Surrogate-model predictions

Crystal & System & Theory & Remark & Result \\
\hline
anatase (TiO2) & Sr on Ti's site next to Zr on Ti's site & surrogate HSE06 & shallow levels aren't counted & transition level above valence band (0/-2) 1.37 eV \\
β-Si3N4 & Be_Si-O_N pair & ML-estimated HSE06 & - & binding energy of the -1 complex 2.6 eV \\